A fitted model's guesses for possibly hypothetical materials (not simulated directly)

SbOI (Pnma) / ML-r2SCAN and r2SCAN+rVV10 / static dielectric constant: 50